amorphous 65TeO2·19HfO2·16ZnO; ML-r²SCAN+rVV10 (remark: a learned potential made the glass); Young's modulus: 56 GPa
Ni2GeO4 (Fddd), (311) surface, from the bulk band edges; ML-HSE; E_vac − E_VBM: 7.74 eV
In0.125Al0.4375Ga0.4375As/In0.6875Ga0.3125P on InAs(001); ML-HSE06 + spin-orbit coupling (remark: this method failed a lab check); barrier height for holes going from the first layer to the second layer: 0.19 eV
Ba0.5Ca0.5SnO3/KTa0.5Nb0.5O3 heterojunction, pseudomorphic on Sr0.5Pb0.5SnO3(001); an ML model of a dielectric-dependent hybrid + spin-orbit coupling (remark: this method failed a lab check); barrier height for holes going from the first layer to the second layer: -0.66 eV
rhombohedral PbGe3O8 (R-3); ML-G0W0 with spin-orbit coupling; estimated band gap: 2.34 eV
orthorhombic V5ZnP3O21 (Pbca); ML-r²SCAN; orientation-averaged linear expansion coefficient α(300 K): 8.4 ×10⁻⁶ K⁻¹
Mg2Au on AlGaN2(10-10); ML-r²SCAN with HSE06 band edges (remark: this method failed a lab check); n-type SBH: 2.11 eV
ZnO(0001) covered by Y; ML-r²SCAN; interface energy: -7.10 J m-2
tetragonal Zr2IrInC (P4/mmm); ML-r²SCAN; bulk modulus: 171 GPa
orthorhombic Tb2Os2Al (Immm); ML-r²SCAN; shear modulus: 40.7 GPa
monoclinic ordered Na1.5Li0.5HfTe3 (C2/m); ML-r²SCAN+rVV10; ΔH_f: -1.11 eV per atom
trigonal LuBO3 (lutetium borate) (P31); ML-r²SCAN; static dielectric constant: 11.9
ZrV2O7 (R-3); ML-r²SCAN+U; estimated band gap: 3.12 eV
1L WSi2N4 supported on Cu(111); ML-r²SCAN+rVV10 with HSE06 band edges (remark: this method failed a lab check); n-type SBH: 1.23 eV
β-Al0.25In0.25Ga1.5O3/β-Al1.5In0.5O3 heterojunction, pseudomorphic on β-In0.25Ga1.75O3(010); an ML model of a dielectric-dependent hybrid + spin-orbit coupling (remark: this method failed a lab check); barrier height for electrons going from the first layer to the second layer: 0.83 eV
a-Ga16Sb44Te40; ML-r²SCAN+rVV10 (remark: a learned potential made the glass); energy of formation ΔE_f: -0.05 eV per atom